# Neural-network predictions for real and hypothetical materials

crystal; symmetry; case; functional; remark; result
Sn₂BIrF₁₁; P1; -; ML-DFT-r2SCAN; without LO-TO splitting; highest optical phonon frequency at Γ 1057 1/cm
a-SiO₂/a-HfO₂ interface with C–Ta oxide interlayer (cation ratio 50:50); -; -; ML-DFT-r2SCAN; "a learned potential made the glass; this method failed a lab check; the HfO2 is largely crystalline"; gate threshold voltage shift -0.41 V
amorphous In76Ga24 oxide; -; -; ML-r2SCAN+rVV10; a learned potential made the glass; modulus of elasticity in tension 110 GPa
CrOF₃ (chromium oxide trifluoride); P4₁; -; ML-DFT-HSE06; -; estimated E_gap 3.7 eV
Y2Co2Al2C; C2/m; -; ML-DFT-r2SCAN; -; shear modulus 52 GPa
V₂GaFe₂B₄C; Pmm2; -; ML-DFT-r2SCAN; -; B0 230 GPa
HgMo6Se2S6; R-3; (10-14) surface; ML-DFT-r2SCAN; -; WF 5.3 eV
SiBO₂; I-42d; V(B) defect, in the growth limit that most favours this defect; ML-r2SCAN with HSE06 band edges; further charges may be stable; formation energy with the Fermi level at midgap 1.2 eV